# A fitted model's guesses for possibly hypothetical materials (not first-principles results)

Task: estimate the ML-r2SCAN+rVV10 with HSE06 band edges result for Cu(001) on Zr-ended CaZrO3(010) (orthorhombic perovskite structure).
Answer: φBn 2.17 eV

Task: estimate the ML-PBE0 result for Ca2MgAl6Ge3O18 (space group R3).
Answer: estimated bandgap 6.57 eV

Q: What does ML-r2SCAN+rVV10 give for CaTiO₃(001)/cubic GaN(110) (remark: this method failed a lab check)?
A: The interfacial work of separation is 1.95 J/m^2.

Task: estimate the ML-r2SCAN+rVV10 result for monolayer Bi2Se3 on AuAl2(111).
Answer: rigid work of separation 0.94 J/m^2